Properties predicted by machine learning for known or invented materials (not simulated directly)

## ordered GaSn₀.₅Ge₀.₅Te₂ in No. 140
ML-r²SCAN+rVV10 results
interband ε_2 at 5 eV: 5.59

## Ca3Nb2V3 in Pm
ML-r2SCAN meta-GGA results
interband ε_2 at 5 eV: 4.79

## Mg₅Cu₂Ag in No. 55
ML-r2SCAN meta-GGA results
interband ε_2 at 5 eV: 1.91

## LaIrSn in No. 189
ML-r2SCAN meta-GGA results
interband ε_2 at 5 eV: 10.7

## La₃MnPt₂Si₃ in No. 189
ML-r2SCAN meta-GGA results
interband ε_2 at 5 eV: 9.1

## Mg₄Mn₃Ga₃ in No. 194
ML-r2SCAN meta-GGA results
interband ε_2 at 5 eV: 6.08

## Ca₂Y₃Al₁₃Pd₃ in No. 8
ML-r2SCAN meta-GGA results
interband ε_2 at 5 eV: 6.92

## Hf₃Pd₄Zn₄ in No. 71
ML-r2SCAN meta-GGA results
interband ε_2 at 5 eV: 8.06

## Hf₄Cu₂Ga₅ in No. 10
ML-r2SCAN meta-GGA results
interband ε_2 at 5 eV: 11.1

## Ti3Ta2Mo3 in Immm
ML-r2SCAN meta-GGA results
interband ε_2 at 5 eV: 15.2

## La₃Mg₃In₂Ga in No. 194
ML-r2SCAN meta-GGA results
interband ε_2 at 5 eV: 6.43

## Li₄Ca₂Ag₁₅Au₅ in No. 13
ML-r2SCAN meta-GGA results
interband ε_2 at 5 eV: 4.37

## RhGa₃ in No. 194
ML-r2SCAN meta-GGA results
interband ε_2 at 5 eV: 12.4

## ZrRh₄CuIn₂ in No. 123
ML-r2SCAN meta-GGA results
interband ε_2 at 5 eV: 8.9

## ZrRuIr₂ in No. 123
ML-r2SCAN meta-GGA results
interband ε_2 at 5 eV: 13.5

## GaNi₇Ag₆Ir₃ in No. 10
ML-r2SCAN meta-GGA results
interband ε_2 at 5 eV: 5.48

## LaAu2Ag2Bi2 in R-3m
ML-r2SCAN meta-GGA results
interband ε_2 at 5 eV: 6.28

## W₂PdPt in No. 139
ML-r2SCAN meta-GGA results
interband ε_2 at 5 eV: 11.9

## Cu₂PtGa₃ in No. 194
ML-r2SCAN meta-GGA results
interband ε_2 at 5 eV: 8.04

## Ti₂RuTa in No. 123
ML-r2SCAN meta-GGA results
interband ε_2 at 5 eV: 14.1

## Y3Ni4P4 in Immm
ML-r2SCAN meta-GGA results
interband ε_2 at 5 eV: 8.6

## Dy₃Si₆Ir₂Ru₄ in No. 139
ML-r2SCAN meta-GGA results
interband ε_2 at 5 eV: 9.2

## Ni₃P₂ in No. 115
ML-r2SCAN meta-GGA results
interband ε_2 at 5 eV: 8.44

## La₃Mg₃Pt₂Au in No. 189
ML-r2SCAN meta-GGA results
interband ε_2 at 5 eV: 6.73

## HfZr₂NiRu₂Zn₃ in No. 38
ML-r2SCAN meta-GGA results
interband ε_2 at 5 eV: 9.1

## ZrWMoMn in No. 216
ML-r2SCAN meta-GGA results
interband ε_2 at 5 eV: 15.8

## Ti₂Mo in No. 139
ML-r2SCAN meta-GGA results
interband ε_2 at 5 eV: 11.2

## IrB₇ in No. 225
ML-r2SCAN meta-GGA results
interband ε_2 at 5 eV: 7.96

## SrAgAu in No. 187
ML-r2SCAN meta-GGA results
interband ε_2 at 5 eV: 4.02

## Ba₂AlPt₄Ge₃ in No. 115
ML-r2SCAN meta-GGA results
interband ε_2 at 5 eV: 6.59

## Ni5InGa2 in I4/mmm
ML-r2SCAN meta-GGA results
interband ε_2 at 5 eV: 10.9

## Mg₆Cu₅Pt in No. 71
ML-r2SCAN meta-GGA results
interband ε_2 at 5 eV: 3.88